Output of a DFT surrogate for materials that may not exist

Calculations on LiCd2InTe4 (No. 82) with ML-r2SCAN+rVV10 yield an E_form of -0.62 eV/atom.
With ML-HSE, we obtain for a (101)-oriented K2CsCl4·H2O surface (No. 55) (from the bulk band edges) a valence band maximum below the vacuum level of 7.05 eV.
Calculations on amorphous P55Co33Si12 with ML-r²SCAN (remark: a learned potential made the glass; the modulus is about 15% above a fully relaxed glass's) yield an elastic modulus (E) of 130 GPa.
Calculations on Hf2NbC3 (No. 164) with ML-GGA-PBEsol yield a predicted energy band gap of 0.00 eV.